ML-HSE06 predicts that CaAgRuF6 (calcium silver ruthenium fluoride) (#102) has an ε_inf of 2.45. ML-HSE06 gives Ba2CoN2 (barium cobalt nitride) (#139) an ε_inf of 5.97.